Surrogate-model predictions

Calculations on CuZn(110) on Ni2Si(100) (Co2Si structure) with ML-r2SCAN+rVV10 (remark: this method has passed no lab check, and failed one on pairs that react) yield a separation work of 3 J/m².

With ML-r2SCAN+rVV10, we obtain for Pm-3m TbZn(111) on a P-3m1 Ni2In3(0001) substrate an ideal work of separation (W_sep) of 2.6 J/m².

With ML-r2SCAN+rVV10, we obtain for P4/nmm HfSiS(001) on P6/mmm YSi2(11-20) an ideal work of separation (W_sep) of 0.6 J/m².

Calculations on Pm-3m ScPt3(111) on P63/mmc Hf3Al3C5(0001) with ML-r2SCAN+rVV10 yield an ideal work of separation (W_sep) of 4.3 J/m².

Calculations on Im-3m K(100) on a Fm-3m Ni(111) substrate with ML-r2SCAN+rVV10 yield an ideal work of separation (W_sep) of 0.9 J/m².

With ML-r2SCAN+rVV10, we obtain for P4/mmm FePt(101) on a R-3m Sr3P2O8(0001) substrate (remark: this method failed a lab check: work of separation) an ideal work of separation (W_sep) of 0.5 J/m².

Calculations on Cmcm NiB(111) on a R-3m KSmS2(10-11) substrate with ML-r2SCAN+rVV10 (remark: this method failed a lab check: work of separation) yield an ideal work of separation (W_sep) of 0.8 J/m².

With ML-r2SCAN+rVV10, we obtain for Cmc21 HfGeTe4(010) on a P63/mmc SrIn2P2(0001) substrate an ideal work of separation (W_sep) of 0.8 J/m².

With ML-r2SCAN+rVV10, we obtain for Pm-3n Mo3Ge(100) on a Cmc21 WP2(010) substrate an ideal work of separation (W_sep) of 3.2 J/m².

With ML-r2SCAN+rVV10, we obtain for Pnma Co2Si(101) on P63/mmc BN(0001) (remark: this method failed a lab check: work of separation) an ideal work of separation (W_sep) of 0.8 J/m².

With ML-r2SCAN+rVV10, we obtain for P63/mmc Re(0001) on a P6/mmm LaGa2(0001) substrate an ideal work of separation (W_sep) of 3.7 J/m².

With ML-r2SCAN+rVV10, we obtain for Cmcm Fe3Al2Si4(010) on a R-3 BaSnF6(01-12) substrate (remark: this method failed a lab check: work of separation) an ideal work of separation (W_sep) of 1.8 J/m².